Surrogate-model predictions

## hexagonal Hf₂S(0001) grown on cubic BaZrO₃(100)
ML-estimated r2SCAN+rVV10 results
remark: this method failed a lab check: work of separation
work of interfacial separation: 2.2 J/m²

## L-Mg₂NF(101) grown on cubic BeS(110)
ML-estimated r2SCAN+rVV10 results
work of interfacial separation: 0.7 J/m²

## tetragonal Mo₂N(100) grown on rhombohedral SrUO₄(01-12)
ML-estimated r2SCAN+rVV10 results
remark: this method failed a lab check: work of separation
work of interfacial separation: 1.9 J/m²

## tetragonal Nb₃B₂(100) grown on pyrochlore Gd₂Ti₂O₇(100)
ML-estimated r2SCAN+rVV10 results
remark: this method failed a lab check: work of separation
work of interfacial separation: 2 J/m²

## orthorhombic SrBi₂Ta₂O₉(100) grown on cubic RuS₂(100)
ML-estimated r2SCAN+rVV10 results
work of interfacial separation: 1.5 J/m²

## orthorhombic CrB(021) grown on orthorhombic AuSn₄(001)
ML-estimated r2SCAN+rVV10 results
work of interfacial separation: 2.9 J/m²

## cubic PbS(100) grown on α-CaF₂(110)
ML-estimated r2SCAN+rVV10 results
work of interfacial separation: 0.4 J/m²

## L12-ordered CuAu₃(110) grown on rhombohedral NiS(11-20)
ML-estimated r2SCAN+rVV10 results
work of interfacial separation: 1.6 J/m²

## orthorhombic RuAs₂(010) grown on B3 BeTe(110)
ML-estimated r2SCAN+rVV10 results
work of interfacial separation: 1.3 J/m²

## cubic YN(100) grown on rhombohedral Cs₂O(0001)
ML-estimated r2SCAN+rVV10 results
work of interfacial separation: 0.3 J/m²

## tetragonal CaHCl(001) grown on tetragonal Cu₂S(100)
ML-estimated r2SCAN+rVV10 results
work of interfacial separation: 0.3 J/m²

## tetragonal KAlF₄(001) grown on trigonal Cs₂PtC₂(11-20)
ML-estimated r2SCAN+rVV10 results
work of interfacial separation: 0.5 J/m²